Machine-learning estimates, not calculations

| Compound | Functional | Remark | Work of separation [J/m²] |
|---|---|---|---|
| film of bcc Cr(111) on trigonal MgI2(0001) | surrogate r2SCAN+rVV10 | this method failed a lab check: work of separation | 0.44 |
| Mg(0001) on TaN(110) (rock salt structure) | surrogate r2SCAN+rVV10 | this method has passed no lab check, and failed one on pairs that react | 2.49 |
| Pm-3m Sc3InN(100) on P42/mnm SnO2(100) | surrogate r2SCAN+rVV10 | this method failed a lab check: work of separation | 4.8 |
| film of cubic YZn(110) on rhombohedral Sb2Te3(0001) | surrogate r2SCAN+rVV10 | this method failed a lab check: work of separation | 1.73 |